Estimates, from a fitted model

Table. ML-estimated bulk modulus [gigapascals].
Nb3Co4B6.58Al0.42: 269
Ta0.59Ir0.41B: 328
Cl1 O3: 10.4
Er0.3Sc0.7B2: 191
Fe1 Gd1 O4 Zn1: 155
Hf3 Ta1 Ti8: 104
Co1 Gd1 O3: 177
Br1 Cl3: 7.0
KOs1.8Re0.2O6: 137
Ba3 P2: 34.4
Cu2 Ge2 Nd1: 98
Cu2 O4 Si1: 96
Ba3 O8 Ta2: 74
Dy2 O7 Ru2: 199
Mg0.15Mn0.85Cr2O4: 198
N6 P5: 82
Co1 Ta3: 234
Zr2AlP: 127
Ba2 Ga2 O22 Rh7 Sn2 Zn2: 162
Mo1.86W0.2S3: 111
K2Pt0.5Co0.5I6: 14.3
K0.6Na1.4CuC2O6: 44.6
R-3m Cs1.57Na0.43MgC2O6: 45.8
Ga1 H1: 23.9
Cu1 H2: 60
CsMgF3: 44.4
K3Sb2Br9: 13.7
Cl2 Mn1 Nd2 S13 Te5: 28.1
P2 Sn1: 52
Ni2 Se3: 83
H2Mg(CO3)2: 49.7
Ce1 P1 Ti1: 80